Estimates for ideal, clean interfaces

R-3m NaScO2 (0001) with a Pnma TiSi (001) overlayer by surrogate r2SCAN+rVV10 (remark: this method failed a lab check: work of separation) → work of separation 0.55 J/m²
Pm-3m TbMg (100) with a P63/mmc Zr (0001) overlayer by surrogate r2SCAN+rVV10 → work of separation 2.67 J/m²
Cmcm Sr3Sn2O7 (100) with a Pnnm FeAs2 (101) overlayer by surrogate r2SCAN+rVV10 → work of separation 0.9 J/m²
Fm-3m ScSe(100) on I-42d CdSnAs2(100) by surrogate r2SCAN+rVV10 (remark: this method failed a lab check: work of separation) → work of separation 0.68 J/m²
Imm2 Cu2GeTe3(101) on I-4 Ni3P(110) by surrogate r2SCAN+rVV10 → work of separation 1.59 J/m²
Pm-3m ZrIr3 (100) with a Pm-3m TiIr3 (100) overlayer by surrogate r2SCAN+rVV10 → work of separation 7.53 J/m²
Pnma PtSi(011) on P63/mmc CaIn2P2(0001) by surrogate r2SCAN+rVV10 (remark: this method failed a lab check: work of separation) → work of separation 2.02 J/m²
Fm-3m Ni (110) with a P4132 Ta3Al2C (110) overlayer by surrogate r2SCAN+rVV10 → work of separation 4.47 J/m²
C2/m Zn2V2O7 (021) with an I4/m Zr5Te4 (100) overlayer by surrogate r2SCAN+rVV10 (remark: this method failed a lab check: work of separation) → work of separation 1.27 J/m²
P63/mcm Sc5Ge3 (0001) with a P4/mmm TiAl (110) overlayer by surrogate r2SCAN+rVV10 → work of separation 2.34 J/m²
Sn (100) coating on TiO2 (100) (rutile structure) by surrogate r2SCAN+rVV10 (remark: this method failed a lab check: a work of adhesion's change between two substrates) → work of separation 0.48 J/m²
Pm-3m TbHg(100) on Cmcm FeAl6(111) by surrogate r2SCAN+rVV10 → work of separation 2.69 J/m²
Be (0001) coating on LiGaO2 (010) (β-NaFeO2 type) by surrogate r2SCAN+rVV10 (remark: this method failed a lab check: a work of adhesion's change between two substrates) → work of separation 1.61 J/m²
P63/mmc TaS2(0001) on P42/mnm GeO2(100) by surrogate r2SCAN+rVV10 (remark: this method failed a lab check: work of separation) → work of separation 0.27 J/m²
F-43m CdTe (111)B with a C2/m Ga4GeO8 (20-1) overlayer by surrogate r2SCAN+rVV10 → work of separation 0.43 J/m²
Pb (111) coating on SnO2-terminated BaSnO3 (001) (cubic perovskite type) by surrogate r2SCAN+rVV10 (remark: this method failed a lab check: a work of adhesion's change between two substrates) → work of separation 0.95 J/m²
F-43m GaP (111)A with a Cmce Ga (100) overlayer by surrogate r2SCAN+rVV10 (remark: this method failed a lab check: work of separation) → work of separation 1.29 J/m²
Pmmn Cu3Al (100) with a C2/m Nb2Se (100) overlayer by surrogate r2SCAN+rVV10 → work of separation 2.16 J/m²
Re (0001) coating on ZnF2 (100) (rutile type) by surrogate r2SCAN+rVV10 (remark: this method has passed no lab check, and failed one on pairs that react) → work of separation 0.78 J/m²
P-3m1 Co2AlSi2(0001) on R-3m Sr2NBr(0001) by surrogate r2SCAN+rVV10 (remark: this method failed a lab check: work of separation) → work of separation 0.28 J/m²
R-3c LaAlO3 (11-20) with a Fm-3m SnTe (110) overlayer by surrogate r2SCAN+rVV10 → work of separation 0.63 J/m²
Fm-3m Pb(100) on C2/m TaAs2(20-1) by surrogate r2SCAN+rVV10 → work of separation 1.23 J/m²
Ni (111) coating on YTaO4 (−111) (M′-fergusonite type) by surrogate r2SCAN+rVV10 (remark: this method failed a lab check: a work of adhesion's change between two substrates) → work of separation 1.29 J/m²
I41/amd ZrSiO4 (110) with a P4/mmm SrNb4O6 (001) overlayer by surrogate r2SCAN+rVV10 (remark: this method failed a lab check: work of separation) → work of separation 1.2 J/m²